# ML estimates for materials that may not exist (not first-principles results)

compound & space group & case & theory & remark & result \\
\hline
crystalline Hf₃AlC₄–a-ZrO₂ interface, with 4.5 O/nm² at the interface & - & - & ML-r2SCAN & a learned potential made the glass; this method failed a lab check & effective work function 3.5 eV \\
wolfram (W) & No. 229 & dilute Bi dopant & ML-r2SCAN & - & heat of solution ΔH_sol from the pure element 4.0 eV \\
Hg₂AlBTe₃O & No. 115 & - & ML-HSE06 & - & electronic dielectric constant 9 \\
O₁₁H₁₀N₄ & No. 2 & - & ML-r²SCAN+rVV10 & - & average electron effective mass 16 m0 \\
CaIr2B2 & I4/mmm & - & ML-r2SCAN & - & estimated bandgap energy 0.0 eV \\
indium tellurate (In₂TeO₆) & No. 150 & In-site Pt, at the chemical potential limit most favorable to the defect & ML-r²SCAN with HSE06 band edges & further charges may be stable & defect formation enthalpy with the Fermi energy at midgap 0.2 eV \\
Hf5Si3 on O-terminated diamond(111) & - & - & ML-r2SCAN & - & interface energy E_int -5.6 J/m² \\
Ti₈GeSi₇ & No. 2 & - & ML-r²SCAN, quasi-harmonic to first order & - & average linear CTE at 300 K (r2SCAN) 8 ppm/°C \\
Bi₂W₃O₁₆Te₂ & No. 15 & - & ML-r²SCAN+rVV10 & without LO-TO splitting & highest-frequency Γ mode without LO–TO splitting 955 cm-1 \\
Sn₃AgBa & No. 107 & neutral vacancy on the Sn sublattice, under tin-rich conditions & ML-r2SCAN & - & formation enthalpy 0.6 eV \\
ZnO (0001) with a TiB overlayer & - & - & ML-r2SCAN & - & interface energy E_int -2.9 J/m² \\
film of trigonal MgCl₂ (0001) on cubic BAs (110) & - & - & ML-r²SCAN+rVV10 with HSE06 band edges & - & valence band lineup (MgCl₂ measured from BAs) -3.6 eV \\
AlGaAs₂ (110) with a ZrMo₂ overlayer & - & - & ML-r2SCAN & - & interface energy E_int 0.3 J/m² \\
film of tetragonal Rb₂HgO₂ (001) on orthorhombic CrB (010), fit 4 & - & - & ML-r²SCAN+rVV10 & this method failed a lab check & W_sep 1.3 J/m² \\
MgBaH₃Cl (001) surface & No. 62 & - & ML-r2SCAN & - & ionisation energy 5.4 eV \\
Sn₆Ir₄Ti & No. 121 & - & ML-r2SCAN & - & B_0 143 GPa \\